| formula | symmetry | case | theory | remark | result |
|---|---|---|---|---|---|
| CaGd2In12Ir | Cmmm | - | ML-r²SCAN | - | modulus of rigidity (G) 28.3 GPa |
| orthorhombic CrMnSrO6(101) surface | No. 60 | from the bulk band edges | ML-r²SCAN+U | - | VBM depth below vacuum 6.63 eV |
| InAs/Cd0.75Mg0.25S on In0.625Al0.375As(001) | - | - | ML-HSE06 with spin–orbit coupling | this method failed a lab check | conduction band offset Ec(second layer) − Ec(first layer) 0.54 eV |
| Ti3Rh5 contact on InGaP2(001) | - | - | ML-r²SCAN | - | interface energy E_int 0.40 J m-2 |
| triclinic AuTaNd2O7 | No. 2 | Au_{Ta} defect | ML-HSE06 | further charges may be stable; 4f levels left out | charge-state transition level (1+/0) referenced to the VBM 0.53 eV |
| Nb3Ga contact on H-terminated diamond(100) | - | - | ML-r²SCAN with HSE06 band edges | this method failed a lab check | n-SBH 4.87 eV |
| Te48Se43Si9 glass | - | - | ML-r²SCAN+rVV10 | a learned potential made the glass | energy of formation ΔEf -0.01 eV per atom |
| In0.4375Al0.5625As0.25P0.75/AlAs1−xSbx (x = 0.6875), strained to GaAs (001) | - | - | ML-HSE06 with spin–orbit coupling | this method failed a lab check | conduction band offset Ec(second layer) − Ec(first layer) -0.14 eV |
| MgS/GaP1−xSbx (x = 0.5), strained to Ge (110) | - | - | ML-HSE06 with spin–orbit coupling | this method failed a lab check | conduction band offset Ec(second layer) − Ec(first layer) -0.40 eV |
| tetragonal Fe16Nb8SrK3P16(118) surface | No. 139 | - | ML-r²SCAN | - | work function 3.54 eV |
| triclinic NiBa2Te3PCl2O10 | No. 2 | - | ML-r²SCAN+U and HSE06 | - | static dielectric constant ε0 11.8 |
| orthorhombic Ir5Sr2B4(111) surface | No. 69 | - | ML-r²SCAN | - | work function 3.20 eV |
| orthorhombic Mo3BiCrO12(010) surface | No. 26 | from the bulk band edges | ML-HSE06 | - | VBM depth below vacuum 8.84 eV |
| CaCePa2O8 | I-4m2 | (116) surface | ML-r²SCAN | - | surface energy γ 0.98 J m-2 |
| LaGaxSc1−xO3 (x = 0.75)/LaAlxSc1−xO3 (x = 0.25), strained to SrSnO3 (001) | - | - | an ML model of a dielectric-dependent hybrid with spin–orbit coupling | this method failed a lab check | conduction band offset Ec(second layer) − Ec(first layer) -0.03 eV |
| orthorhombic ZnCdTi4 | No. 65 | - | ML-r²SCAN | - | modulus of rigidity (G) 47.9 GPa |
| monoclinic AmPbSi2O6 | No. 15 | - | ML-r²SCAN | - | electron effective mass m* 0.96 m₀ |
| Ta2O5-Sc2O3-Al2O3 glass (molar ratio 52:29:19) | - | - | ML-r²SCAN+rVV10 | a learned potential made the glass | density ρ 6.29 g/cm³ |
| GaAs0.625Sb0.375/In0.25Al0.125Ga0.625As on GaAs(001) | - | - | ML-HSE06 with spin–orbit coupling | this method failed a lab check | conduction band offset Ec(second layer) − Ec(first layer) -0.22 eV |
| film of tetragonal TaO2(110) on hexagonal V2AlC(0001) | - | - | ML-r²SCAN+rVV10 | this method failed a lab check | work of separation (WoS) 3.18 J m-2 |
| Al2O3-HfO2-TiO2-GeO2 glass (molar ratio 26.6:35.4:29.1:8.9) | - | - | ML-r²SCAN with HSE06's shift | a learned potential made the glass; this method failed a lab check | estimated Tauc gap 4.37 eV |
| trigonal InNiAgF6 | No. 163 | - | ML-r²SCAN+U and HSE06 | - | electronic dielectric constant 2.30 |
| In7AsP6 | R3 | - | ML-r²SCAN+rVV10 | - | estimated E_gap 0.95 eV |
| orthorhombic ZnCa2SrO4 | No. 63 | - | ML-r²SCAN | - | estimated E_gap 3.63 eV |